Machine-learning estimates, not calculations

β-Si3N4, Si on N's site next to Sr on Si's site
functional: ML-predicted HSE06
remark: shallow levels aren't counted
depth of the +1/0 level below the CBM: 3.2 eV

monoclinic HfO2, substitutional Y on the Hf site immediately neighbouring an extra Mn atom between lattice sites
functional: estimated HSE06
remark: shallow levels aren't counted
transition level below conduction band (-1/-2): 1.03 eV

c-Si, complex of manganese in an interstitial position and vanadium in an interstitial position
functional: ML-hybrid DFT (HSE06)
remark: shallow levels aren't counted
(0/+) CTL below the CBM: 0.35 eV

monoclinic ZrO2 [P21/c], interstitial oxygen beside a strontium atom occupying a zirconium site
functional: estimated HSE06
remark: shallow levels aren't counted
CBM-referenced depth of ε(-2/-4): 2.35 eV